Approximate values: calculated results with some random noise added.

In approximate HSE06, the binding energy (positive if they attract) (between neutral defects) associated with Ag on Zn's site next to Al on Zn's site in wurtzite ZnO (P63mc) is 2.49 eV.
Within the approximate r²SCAN approximation, the unrelaxed work of separation for the a-Al₂O₃/crystalline Cd interface (remark: a learned potential made the glass) takes the value about 0.7 J/m².
Q: What is the approximate PBE0 transition level above valence band (0/-1) for a defect pair of substitutional Sr on the Hf site and substitutional Sr on the Hf site in polar orthorhombic HfO₂ (Pca2₁, No. 29)? A: about 1.4 eV.
Next is a defect pair of a vacant N site and H at an interstitial site in wurtzite AlN (remark: the atom fills the vacancy), where approximate PBE0 puts the transition level above valence band (+2/0) at 4.02 eV.
Within approximate HSE06, the metastable transition level below conduction band (-1/-2) for F on O's site next to a vacancy of Zr in monoclinic ZrO2 (P21/c) (remark: F_O–v_Zr can rearrange into a lower defect) comes to 3.04 eV.
Approximate r2SCAN (VASP, relaxed) predicts the segregation energy from the bulk for wide sample 4 of the Si/amorphous Ti₀.₅₀Si₀.₅₀ junction with Si replaced by P at site 8 of the film (coordination shell of 4 Ti and 5 Si) to be about -0.64 eV.
[approximate HSE06] The binding energy (positive if they attract) (Sn_Ga(+1) + F_i(0) → Sn_Ga–F_i(+1)) for a defect pair of substitutional Sn on the Ga site and F at an interstitial site in wurtzite GaN (P6₃mc, No. 186) (remark: F_i can rearrange into a lower defect) is about 0.43 eV.
The table lists the approximate HSE06 metastable transition level above valence band (+2/+1) for a defect pair of substitutional Ge on the Al site and substitutional Hf on the Al site in alpha-Al₂O₃ (R-3c, No. 167) as 5.33 eV.
This section concerns the In₀.₅Al₀.₅As/In₀.₅Ga₀.₅As(001) interface, whose conduction band offset (In0.5Al0.5As less In0.5Ga0.5As) in approximate r²SCAN is about 0.62 eV.
The upper bound on the migration barrier (in all three dimensions) obtained with approximate r²SCAN for Si interstitial migration in GeO₂ (P4₂/mnm, No. 136, rutile, +2 charge state) (remark: At the lowest form or the saddle a carrier is only weakly bound, and spreads over much of the supercell) is about 1.74 eV.
Based on approximate r2SCAN (Ansatz, on VASP's structure, k points: 4), the shift of the electron barrier for the S dopant occupying Si site 2 in plane 1 of an amorphous Ti₀.₅₀Si₀.₅₀ contact to Si (2 Ti and 3 Si nearest neighbors, sample 13) is estimated at about -0.1 eV.
The predicted segregation energy (from the interior of Ge) for substitutional Pb on the Ge site at the GaAs/Ge(110) interface (1.46×10¹⁴ atoms/cm²), using approximate r²SCAN, is about -0.15 eV.
If approximate HSE06 is used for a defect pair of substitutional Ge on the Si site and substitutional Mg on the Si site in 4H-SiC, the resulting transition level below conduction band (-1/-2) is about 2.06 eV.
Evaluating the binding energy (positive if they attract) (between neutral defects) for a defect pair of a vacant Sr site and H at an interstitial site in tetragonal SrTiO₃ (I4/mcm, No. 140) (remark: sensitive to the host's soft mode; the perfect host can distort, which the reference lacks; the host may rearrange around v_Sr(0)) with approximate HSE06 gives about 3.0 eV.
Density functional theory with approximate r²SCAN puts the migration barrier (within the (-1 0 2) plane) for Ca migration by the interstitial mechanism in HfO2 (P21/c, monoclinic, charge +2) at 2.3 eV.
At the approximate r2SCAN+rVV10 with HSE06 band edges level, the hole barrier for a film of Pm-3m TiIr₃(100) on Cmce Ba₂PdF₆(100) (remark: this method failed a lab check: a barrier's change between two metals on one substrate) is about 3.1 eV.
